# Learned estimates of DFT results for possibly hypothetical materials (not first-principles results)

formula & space group & case & method & result \\
\hline
BeAgIn2Te2Se2 & No. 5 & - & ML-r2SCAN+rVV10 & total magnetic moment per atom 0.00 Bohr magnetons per atom \\
Cu15Y4CrS20 & I-4 & - & ML-r2SCAN+rVV10 & total magnetic moment per atom 0.05 Bohr magnetons per atom \\
Zn2GeTe4 & I-42m & - & ML-DD-r2SCANH with spin-orbit coupling & offset of the lowest direct gap above the band gap computed with DD-r²SCANH 0.44 eV \\
Fe3AuN & No. 74 & - & ML-r²SCAN & plasma frequency along the direction where it is highest 3.3 eV \\
HfReSi & P-62m & - & ML-r²SCAN & total DOS at the Fermi energy 0.23 per eV per atom \\
VTi2Ir2 & No. 63 & - & ML-r²SCAN & spin polarisation at the Fermi level 17 % \\
Po13H17AsO4Se & No. 4 & - & ML-r2SCAN+rVV10 shifted to the HSE06 gap & direct optical absorption onset E_onset at 10 μm⁻¹ 1.8 eV \\
Rb2BiTh2Te6 & C2/m & - & ML-r2SCAN+rVV10 shifted to the HSE06 gap & direct optical absorption onset E_onset at 10 μm⁻¹ 2.5 eV \\
BaScGe4N7 & No. 186 & - & ML-r²SCAN & electron effective mass me* along the c direction 0.3 m0 \\
Y3Ru2Ir & No. 123 & - & ML-r²SCAN & CIELAB lightness 72 \\
Ba2Mn3InAl4 & Immm & - & ML-r²SCAN & B/G 1.4 \\
SnPoSe & No. 1 & - & ML-HSE & predicted direct band gap with SOC 0.5 eV \\
NiGaF6 & P-1 & - & ML-r2SCAN+U shifted to the HSE06 gap & Abbe number 16 \\
SrZnAl & No. 62 & - & ML-r²SCAN & CIELAB lightness 81 \\
AgCuAl2Te4 & No. 121 & - & ML-r2SCAN+rVV10 and r2SCAN & binding energy of the hole polaron 10 meV \\
Li3Y2Al5Cd3Te15 & P-1 & (010) surface & ML-r2SCAN+rVV10 & predicted surface gap 1.5 eV \\